Machine-learning estimates, not calculations

tetragonal Hf3Te2(001) on a tetragonal Zr3GeO8(101) substrate; ML-r2SCAN+rVV10 (remark: this method failed a lab check: work of separation); interfacial work of separation 0.42 J/m2
W(100) [Im-3m] on a hexagonal Mo2GaC(10-10) substrate; ML-r2SCAN+rVV10; interfacial work of separation 4.23 J/m2
hexagonal CrSb(10-10) on a hexagonal TaB2(0001) substrate; ML-r2SCAN+rVV10; interfacial work of separation 3.27 J/m2
cubic LiGa(111) on a rhombohedral Bi2GeTe4(0001) substrate; ML-r2SCAN+rVV10 (remark: this method failed a lab check: work of separation); interfacial work of separation 0.69 J/m2
cubic Nb(110) on a rhombohedral CaPtF6(01-12) substrate; ML-r2SCAN+rVV10 (remark: this method failed a lab check: work of separation); interfacial work of separation 4.73 J/m2
monoclinic V2O5(001) on a tetragonal NbO2(100) substrate; ML-r2SCAN+rVV10; interfacial work of separation 1.14 J/m2
hexagonal LaGa2(0001) on a cubic TbZn(100) substrate; ML-r2SCAN+rVV10; interfacial work of separation 2.71 J/m2
hexagonal LaZn5(10-10) on a cubic YP(100) substrate; ML-r2SCAN+rVV10; interfacial work of separation 1.54 J/m2
tetragonal YSi2(001) on a monoclinic TaSb2(20-1) substrate; ML-r2SCAN+rVV10; interfacial work of separation 1.27 J/m2
orthorhombic AlGaN2(010) [wurtzite (10-10)] on a tetragonal CsAuCl3(112) substrate; ML-r2SCAN+rVV10; interfacial work of separation 0.49 J/m2
cubic GaAs(100) on an orthorhombic SrZrO3(001) substrate; ML-r2SCAN+rVV10; interfacial work of separation 1.02 J/m2
tetragonal MnPt(110) on a cubic PtIn2(110) substrate; ML-r2SCAN+rVV10; interfacial work of separation 2.62 J/m2
I4/mcm Mo5Ge3(101) on Pm-3m HfIr3(111); ML-r2SCAN+rVV10; interfacial work of separation 4.7 J/m2
tetragonal AgGaSe2(101) on a monoclinic LaNbO4(22-1) substrate; ML-r2SCAN+rVV10; interfacial work of separation 0.65 J/m2
trigonal Sc2C(01-11) on an orthorhombic PtGe(001) substrate; ML-r2SCAN+rVV10; interfacial work of separation 2.9 J/m2
Pnma NiGe(011) on Fm-3m Co(110); ML-r2SCAN+rVV10; interfacial work of separation 3.26 J/m2
cubic Cu(110) on a hexagonal AgAlO2(10-10) substrate; ML-r2SCAN+rVV10 (remark: this method failed a lab check: work of separation); interfacial work of separation 1.23 J/m2
Fm-3m Ni(110) on P4/nmm NaMgAs(001); ML-r2SCAN+rVV10 (remark: this method failed a lab check: work of separation); interfacial work of separation 0.89 J/m2
I4/mcm CuAl2(211) on P6/mmm ThNi2(10-11); ML-r2SCAN+rVV10; interfacial work of separation 3.02 J/m2
Fd-3m LiGa(111) on R3m NiS(02-21); ML-r2SCAN+rVV10; interfacial work of separation 1.54 J/m2
orthorhombic Y3Ge5(011) on a cubic TlBr(110) substrate; ML-r2SCAN+rVV10 (remark: this method failed a lab check: work of separation); interfacial work of separation 0.81 J/m2
hexagonal Cr2AlC(10-10) on a monoclinic Ni3Sn4(001) substrate; ML-r2SCAN+rVV10; interfacial work of separation 1.78 J/m2
orthorhombic HfSi(210) on a tetragonal TaP(001) substrate; ML-r2SCAN+rVV10; interfacial work of separation 3.94 J/m2
tetragonal NbPd3(112) on an orthorhombic GdScO3(110) substrate; ML-r2SCAN+rVV10 (remark: this method failed a lab check: work of separation); interfacial work of separation 2.12 J/m2
cubic K(110) on a hexagonal Os(0001) substrate; ML-r2SCAN+rVV10; interfacial work of separation 1.35 J/m2
Re(0001) on TaN(10−10) (tungsten carbide structure); ML-r2SCAN+rVV10 (remark: this method has passed no lab check, and failed one on pairs that react); interfacial work of separation 3.15 J/m2
R-3m Sb2Te2Se(0001) on R-3m Ca2PI(0001); ML-r2SCAN+rVV10; interfacial work of separation 0.17 J/m2
cubic ZrIr3(110) on a tetragonal Sn(100) substrate; ML-r2SCAN+rVV10; interfacial work of separation 3.72 J/m2
cubic CoSi2(111) on a cubic BN(110) substrate; ML-r2SCAN+rVV10 (remark: this method failed a lab check: work of separation); interfacial work of separation 1.08 J/m2
cubic ScRh3(110) on a tetragonal Mo5Si3(110) substrate; ML-r2SCAN+rVV10; interfacial work of separation 4.66 J/m2
hexagonal ThNi2(0001) on a tetragonal Hf2Ge(112) substrate; ML-r2SCAN+rVV10; interfacial work of separation 4.61 J/m2
tetragonal K2MgH4(001) on a rhombohedral NaInS2(10-14) substrate; ML-r2SCAN+rVV10; interfacial work of separation 0.53 J/m2